Output of a DFT surrogate for materials that may not exist (not simulated directly)

We ran ML-r2SCAN+rVV10 on amorphous Ta₀.₀₅Si₀.₁₁C₀.₂₂H₀.₆₂ (mass density 2.142 g cm⁻³) (remark: a learned potential made the glass) and found that its tensile modulus is 122 GPa.
We ran ML-r²SCAN on Ti3InGa2N7 (space group Cc) and found that its G-modulus is 63 GPa.
When the BaSn₀.₅Ge₀.₅O₃–PbZrO₃ heterointerface (substrate: BaSn₀.₅Ge₀.₅O₃(001)) is calculated with an ML model of a dielectric-dependent hybrid with spin–orbit coupling (remark: this method failed a lab check), the valence band offset (BaSn₀.₅Ge₀.₅O₃ relative to PbZrO₃) is -1.01 eV.
We ran an ML model of a learned potential on amorphous La60S34Ti6 oxide and found that its mass density (ρ) is 5.06 g cm⁻³.
When In₁₄Ti₁₂O₄₅ (space group P3̄) is calculated with ML-r2SCANh, the high-frequency relative permittivity is 5.03.
We ran ML-r²SCAN on amorphous Al₀.₄₁Co₀.₂₁Hf₀.₀₆H₀.₃₂ (mass density 2.401 g cm⁻³) (remark: a learned potential made the glass) and found that its ε(0) is 15.0.
When a (112̄0)-oriented surface of AcMoN₃ (space group R3c) is calculated with ML-r²SCAN, the E_vac − E_VBM is 5.22 eV.
We ran ML-r²SCAN on Al2Zn3Cd3B2S12 (space group P3m1) (remark: without LO-TO splitting) and found that its highest-frequency Γ mode without LO–TO splitting is 825 cm^-1.
We ran ML-r2SCAN+rVV10 on cubic Ni₃Ge(100) deposited on orthorhombic Sb₂Se₃(100) (remark: this method failed a lab check) and found that its ideal work of separation (W_sep) is 2.49 J/m^2.
We ran ML-r²SCAN on a GaTi gate electrode on amorphous HfO₂, with 4.5 interfacial O atoms per nm² (remark: a learned potential made the glass; this method failed a lab check) and found that its effective workfunction Φ_eff is 4.02 eV.
We ran ML-r2SCAN+rVV10 on NaTl2TbBr6 (space group P21/c) and found that its E_form is -1.62 eV atom⁻¹.
We ran ML-r2SCAN+rVV10 on hexagonal Cd(0001) deposited on monoclinic Lu₂Si₂O₇(010) (remark: this method failed a lab check) and found that its ideal work of separation (W_sep) is 0.85 J/m^2.
We ran ML-r²SCAN on an isolated Ba solute atom in α-tungsten and found that its heat of solution with respect to the pure elemental solute is 7.27 eV.
We ran ML-r2SCAN+rVV10 on Rb2NpI4Br2 (space group R-3c) and found that its estimated Eg is 1.31 eV.
We ran ML-HSE06 with spin–orbit coupling on the In₀.₅Al₀.₅As–ZnS₀.₅Se₀.₂₅Te₀.₂₅ heterointerface (substrate: Zn₀.₈₇₅Cd₀.₁₂₅Se(001)) (remark: this method failed a lab check) and found that its valence band offset (In₀.₅Al₀.₅As relative to ZnS₀.₅Se₀.₂₅Te₀.₂₅) is 0.53 eV.
We ran ML-r2SCAN+rVV10 on the RuAl(110)–monolayer HfS₂ interface and found that its unrelaxed work of separation W_sep is 1.61 J/m^2.